Estimated by a model fitted to DFT

## Si-terminated W5Si3-type Mo$_{5}$Si$_{3}$(110) with a W(110) overlayer
ML-estimated r²SCAN+rVV10 results
remark: this method has passed no lab check, and failed one on pairs that react
work of separation: 4.3 J/m²

## rhombohedral BaTiO$_{3}$(11$\bar{2}$0) covered by Ir(100)
ML-estimated r²SCAN+rVV10 results
remark: this method failed a lab check: work of separation
work of separation: 1.64 J/m²

## BaGeF$_{6}$(11$\bar{2}$0) covered by NiGe(001)
ML-estimated r²SCAN+rVV10 results
remark: this method failed a lab check: work of separation
work of separation: 0.33 J/m²

## Cs$_{2}$HgO$_{2}$(001) covered by ThCl$_{4}$(001)
ML-estimated r²SCAN+rVV10 results
work of separation: 0.27 J/m²

## P4/mbm Hf3Si2(110) on Fd-3m Ge(111)
ML-estimated r²SCAN+rVV10 results
remark: this method failed a lab check: work of separation
work of separation: 3.13 J/m²

## Si-terminated caesium chloride-type RuSi(111) with a Tl(0001) overlayer
ML-estimated r²SCAN+rVV10 results
remark: this method has passed no lab check, and failed one on pairs that react
work of separation: 1.34 J/m²

## CaMg$_{2}$As$_{2}$(0001) covered by MgB$_{2}$(10$\bar{1}$1)
ML-estimated r²SCAN+rVV10 results
remark: this method failed a lab check: work of separation
work of separation: 1 J/m²

## Cu$_{3}$Au(100) covered by VIr$_{3}$(100)
ML-estimated r²SCAN+rVV10 results
work of separation: 5.61 J/m²